ML-r2SCAN with HSE06 band edges gives antisite Te on the S sublattice (TeS) in Mg9Te2SeS6 (space group Immm, No. 71) (in the growth that favours it most) (remark: further charges may be stable) a formation energy at the VBM for charge state 0 of 0.3 eV.

ML-r2SCAN+rVV10 with HSE06 band edges gives a F-on-S substitution (FS) in LiAgS (space group Pnma, No. 62) (in the growth that favours it most) (remark: further charges may be stable) a formation energy at the VBM for charge state 0 of 2.5 eV.

ML-r2SCAN with HSE06 band edges predicts that a H interstitial (H_i) in Sr2PtSnO6 (space group P2_1/c, No. 14) (in the growth that favours it most) (remark: further charges may be stable) has a formation energy at the VBM for charge state 0 of 1.7 eV.

ML-r2SCAN+rVV10 with HSE06 band edges gives Br on Se's site in YMoSe2S2 (space group P-1) (in the growth that favours it most) (remark: further charges may be stable) a formation energy at the VBM for charge state 0 of 0.9 eV.

ML-r2SCAN+rVV10 with HSE06 band edges predicts that a P-on-S substitution (PS) in BiInS3 (space group Pnma, No. 62) (in the growth that favours it most) (remark: further charges may be stable) has a formation energy at the VBM for charge state 0 of 1.5 eV.

ML-r2SCAN+rVV10 with HSE06 band edges predicts that Co on Cd's site in Cd7ZnTe8 (space group F-43m) (in the growth that favours it most) (remark: further charges may be stable) has a formation energy at the VBM for charge state 0 of 0.5 eV.

ML-r2SCAN+rVV10 with HSE06 band edges gives O on Ba's site in Ba2BiInS5 (space group Cmc21) (in the growth that favours it most) (remark: further charges may be stable) a formation energy at the VBM for charge state 0 of 2.4 eV.

ML-r2SCAN with HSE06 band edges predicts that a P-on-N substitution (PN) in YAlN2 (space group Pmc2_1, No. 26) (in the growth that favours it most) (remark: further charges may be stable) has a formation energy at the VBM for charge state 0 of 1.6 eV.

ML-r2SCAN with HSE06 band edges predicts that an O self-interstitial (O_i) in Ac2O2S (space group P-3m1, No. 164) (in the growth that favours it most) (remark: further charges may be stable) has a formation energy at the VBM for charge state 0 of 1.4 eV.

ML-r2SCAN with HSE06 band edges gives a Se-on-Te substitution (SeTe) in marcasite-type OsTe2 (in the growth that favours it most) (remark: further charges may be stable) a formation energy at the VBM for charge state 0 of 0.3 eV.

ML-r2SCAN+rVV10 with HSE06 band edges gives Al on Si's site in RbSi2 (space group C2/m) (in the growth that favours it most) (remark: further charges may be stable) a formation energy at the VBM for charge state 0 of 0.9 eV.

ML-r2SCAN+rVV10 with HSE06 band edges gives As on Se's site in ZnInAsSe (space group R3m) (in the growth that favours it most) (remark: further charges may be stable) a formation energy at the VBM for charge state 0 of 0.6 eV.

ML-r2SCAN with HSE06 band edges predicts that a H interstitial (H_i) in BaMg3Be9Pt2Se15 (space group P-3m1, No. 164) (in the growth that favours it most) (remark: further charges may be stable) has a formation energy at the VBM for charge state 0 of 1.8 eV.

ML-r2SCAN with HSE06 band edges gives a N-on-Cl substitution (NCl) in ErMoO4Cl (space group C2/m, No. 12) (in the growth that favours it most) (remark: further charges may be stable) a formation energy at the VBM for charge state 0 of 3.7 eV.

ML-r2SCAN with HSE06 band edges predicts that a N-on-As substitution (NAs) in Zn2GeAs4 (space group Pnma, No. 62) (in the growth that favours it most) (remark: further charges may be stable) has a formation energy at the VBM for charge state 0 of 2.1 eV.

ML-r2SCAN with HSE06 band edges predicts that a Cl-on-S substitution (ClS) in Er2HfS5 (space group Pnma, No. 62) (in the growth that favours it most) (remark: further charges may be stable) has a formation energy at the VBM for charge state 0 of 0.8 eV.

ML-r2SCAN with HSE06 band edges gives a H interstitial (H_i) in o-P2O5 (in the growth that favours it most) (remark: further charges may be stable) a formation energy at the VBM for charge state 0 of 2.6 eV.

ML-r2SCAN+rVV10 with HSE06 band edges predicts that a Mg-on-La substitution (MgLa) in CaLaAgS3 (space group P2_1/m, No. 11) (in the growth that favours it most) (remark: further charges may be stable) has a formation energy at the VBM for charge state 0 of 1.6 eV.

ML-r2SCAN+rVV10 with HSE06 band edges gives antisite Te on the Zn sublattice (TeZn) in MgZnTe2 (space group Cm, No. 8) (in the growth that favours it most) (remark: further charges may be stable) a formation energy at the VBM for charge state 0 of 1.7 eV.

ML-r2SCAN with HSE06 band edges gives F vacancy in Sr5Sb3O12F (space group P63/m) (in the growth that favours it most) (remark: further charges may be stable) a formation energy at the VBM for charge state 0 of 1.2 eV.

ML-r2SCAN+rVV10 with HSE06 band edges predicts that Cl on S's site in PtS2 (space group P-3m1) (in the growth that favours it most) (remark: further charges may be stable) has a formation energy at the VBM for charge state 0 of 1.6 eV.

ML-r2SCAN with HSE06 band edges predicts that interstitial Sb in ZnGeSb2 (space group I-42d) (in the growth that favours it most) (remark: further charges may be stable) has a formation energy at the VBM for charge state 0 of 3.1 eV.

ML-r2SCAN with HSE06 band edges predicts that interstitial Si in YSi3N5 (space group P212121) (in the growth that favours it most) (remark: further charges may be stable) has a formation energy at the VBM for charge state 0 of 5.1 eV.

ML-r2SCAN with HSE06 band edges predicts that a vacant Pb site (VPb) in Pb5HfTi4Se15 (space group Cmm2, No. 35) (in the growth that favours it most) (remark: further charges may be stable) has a formation energy at the VBM for charge state 0 of 1.1 eV.

ML-r2SCAN+rVV10 with HSE06 band edges predicts that a vacant Al site (VAl) in GaAlSb2 (space group R3m, No. 160) (in the growth that favours it most) (remark: further charges may be stable) has a formation energy at the VBM for charge state 0 of 2.7 eV.

ML-r2SCAN with HSE06 band edges gives an O self-interstitial (O_i) in Ca5Hf3S2O15 (space group P-43m, No. 215) (in the growth that favours it most) (remark: further charges may be stable) a formation energy at the VBM for charge state 0 of 1.8 eV.

ML-r2SCAN with HSE06 band edges predicts that a Ga-on-Be substitution (GaBe) in BeTe (space group P6_3mc, No. 186) (in the growth that favours it most) (remark: further charges may be stable) has a formation energy at the VBM for charge state 0 of 1.8 eV.

ML-r2SCAN+rVV10 with HSE06 band edges predicts that a vacant As site (VAs) in K3Li3As2 (space group R-3m, No. 166) (in the growth that favours it most) (remark: further charges may be stable) has a formation energy at the VBM for charge state 0 of 1.5 eV.

ML-r2SCAN with HSE06 band edges gives a Cl-on-S substitution (ClS) in β-LaS2 (in the growth that favours it most) (remark: further charges may be stable) a formation energy at the VBM for charge state 0 of 1.1 eV.

ML-r2SCAN+rVV10 with HSE06 band edges gives a Cr-on-Ti substitution (CrTi) in Hf2TiS6 (space group C2/m, No. 12) (in the growth that favours it most) (remark: further charges may be stable) a formation energy at the VBM for charge state 0 of 0.5 eV.

ML-r2SCAN with HSE06 band edges predicts that S on As's site in AuGeAs (space group C2) (in the growth that favours it most) (remark: further charges may be stable) has a formation energy at the VBM for charge state 0 of 0.7 eV.

ML-r2SCAN+rVV10 with HSE06 band edges gives a Li-on-Ca substitution (LiCa) in Ca2Bi2Se5 (space group P-3m1, No. 164) (in the growth that favours it most) (remark: further charges may be stable) a formation energy at the VBM for charge state 0 of 0.5 eV.